Rough figures, taken from calculations and perturbed at random

MgO (Fm-3m), Li on Mg's site next to Ti on Mg's site by approximate HSE06 → transition level below conduction band (+1/0) 3.06 eV
HfO2 (Pca21), Ti on Hf's site next to interstitial O by approximate HSE06 → transition level below conduction band (-2/-3) 1.37 eV